Learned estimates of DFT results for possibly hypothetical materials

ML-RPBE predicts that the (001) surface of Ag2Nb2S5 [Pmm2] has an adsorption energy of HCOO by RPBE of -0.39 eV.

ML-r²SCAN gives monoclinic ZnTiSc3Y2S9 [Cm] a bulk modulus of 73 GPa.

ML-r2SCAN with HSE06 band edges predicts that NbPt2/AlSb(001) (remark: this method failed a lab check) has an electron barrier of 1.03 eV.

ML-RPBE predicts that tetragonal AlTaTm (001) [P4/nmm] has an adsorption energy of OH by RPBE of -1.61 eV.

ML-RPBE gives orthorhombic Cu3La (012) [Pmma] an adsorption energy of H by RPBE of -0.47 eV.

ML-r²SCAN predicts that monoclinic InCaGe [Cc] has a formation energy of -0.52 eV/atom.

ML-HSE gives Mg on Ga's site in YGaO3 [Pnma] (remark: further charges may be stable) a transition level above valence band (0/-1) of 0.54 eV.

ML-r²SCAN predicts that orthorhombic Ni4GeIr (114) [Pnma] has an adsorption energy of H by r2SCAN of -0.81 eV.

ML-r2SCAN, quasi-harmonic to first order predicts that CaCr2 [Fd-3m] has a mean linear thermal expansion at 300 K by r2SCAN of 17.2 10⁻⁶/K.

ML-r²SCAN predicts that tetragonal B2S3 [P-42_1c] has a static dielectric constant of 7.3.

ML-r²SCAN predicts that the (10-2) surface of CoGe2 [C2/m] has a work function of 4.63 eV.

ML-HSE gives monoclinic Cr5O12 (100) [P2_1/c] (from the bulk band edges) an ionization energy of 8.57 eV.

ML-r2SCAN+rVV10 gives monoclinic Bi3Cu4BaPS10 [Pc] a mean electron effective mass of 0.68 m_e.

ML-r²SCAN predicts that the (031) surface of Nb2RhB2 [Pnnm] has a surface energy of 2.83 J/m2.

ML-HSE06 with spin–orbit coupling gives the In0.3125Ga0.6875As0.8125Sb0.1875/Cd0.375Zn0.625Se heterojunction, pseudomorphic on InP(001) (remark: this method failed a lab check) a hole barrier from the first layer into the second of 1.04 eV.

ML-r²SCAN predicts that monoclinic Ti2YAgO6 [C2/c] has a mean electron effective mass of 2.62 m_e.